Surrogate-model predictions

formula & theory & remark & work of separation [J/m²] \\
\hline
ScGe(001) on GeSb₂Te₄(0001) & surrogate r2SCAN+rVV10 & this method failed a lab check: work of separation & 0.8 \\
Ni₂In₃(101̄0) on TaP(001) & surrogate r2SCAN+rVV10 & - & 3.7 \\
Pm-3n V3Si(111) on P-3m1 PtSe2(0001) & surrogate r2SCAN+rVV10 & - & 2.7 \\
rutile-structured TiO₂(101) covered by La(001) & surrogate r2SCAN+rVV10 & this method failed a lab check: a work of adhesion's change between two substrates & 2.2 \\